Properties predicted by machine learning for possibly hypothetical materials (not first-principles results):

Crystal, Method, Remark, Electron barrier [eV]
Cu₃Sn (001)/Ba₂BiSbO₆ (101̄4) contact, ML-r²SCAN+rVV10 with HSE06 band edges, this method failed a lab check, 1.06
P63/mmc Zr(10-10) on P63mc BeO(10-10), ML-r²SCAN+rVV10 with HSE06 band edges, this method failed a lab check, 4.45